Estimates for ideal, clean interfaces

{"compound": "tetragonal Cu₂HgSiTe₄(001) on top of cubic CsPbBr₃(100)", "method": "estimated r2SCAN+rVV10", "work of separation [J/m²]": 0.41}